Estimates for ideal, clean interfaces

When rhombohedral MgPSe3(0001)/6H SiC(0001)A is calculated with ML-r²SCAN+rVV10, the work of separation is 0.6 J/m².

When Cu3Au-type HfIr3(100)/B1 NdSb(100) is calculated with ML-r²SCAN+rVV10, the work of separation is 3.2 J/m².

When trigonal TiTe2(0001)/M-fergusonite PrNbO4(22-1) is calculated with ML-r²SCAN+rVV10 (remark: this method failed a lab check: work of separation), the work of separation is 0.4 J/m².

When Ag(001) on MoN-terminated MoN(11−20) is calculated with ML-r²SCAN+rVV10 (remark: this method has passed no lab check, and failed one on pairs that react), the work of separation is 2.2 J/m².

We ran ML-r²SCAN+rVV10 on tetragonal Nb5Si3(110)/rutile-type IrO2(100) and found that its work of separation is 5 J/m².

We ran ML-r²SCAN+rVV10 on tetragonal WSi2(001)/C11b TaNi2(112) and found that its work of separation is 5.2 J/m².

We ran ML-r²SCAN+rVV10 on cubic LaTe(100)/tetragonal ZrH2(112) and found that its work of separation is 1.2 J/m².

We ran ML-r²SCAN+rVV10 on hexagonal MgB2(10-11)/tetragonal CdZnTe2(100) [zincblende (110)] (remark: this method failed a lab check: work of separation) and found that its work of separation is 0.9 J/m².

When Fd-3m NdPt2(100) on R-3c LaAlO3(01-12) is calculated with ML-r²SCAN+rVV10 (remark: this method failed a lab check: work of separation), the work of separation is 2.8 J/m².

We ran ML-r²SCAN+rVV10 on hexagonal TaSi2(0001)/trigonal CaCd2Sb2(0001) (remark: this method failed a lab check: work of separation) and found that its work of separation is 1.7 J/m².

We ran ML-r²SCAN+rVV10 on face-centered cubic Pd(100)/cubic NbRuSb(100) (remark: this method failed a lab check: work of separation) and found that its work of separation is 3.6 J/m².

We ran ML-r²SCAN+rVV10 on cubic YPt3(111)/WC-type ZrTe(10-11) and found that its work of separation is 3.2 J/m².

When rutile-type RuO2(110)/orthorhombic CaTi2O4(001) is calculated with ML-r²SCAN+rVV10, the work of separation is 2.6 J/m².

We ran ML-r²SCAN+rVV10 on Ru(0001) on V2C(110) (ζ-Fe2N structure) (remark: this method has passed no lab check, and failed one on pairs that react) and found that its work of separation is 5.2 J/m².

We ran ML-r²SCAN+rVV10 on tetragonal Nb3B2(100)/trigonal Ti2O(01-11) and found that its work of separation is 3.7 J/m².

We ran ML-r²SCAN+rVV10 on bct In(101)/orthorhombic AgCu2PS4(110) (remark: this method failed a lab check: work of separation) and found that its work of separation is 0.5 J/m².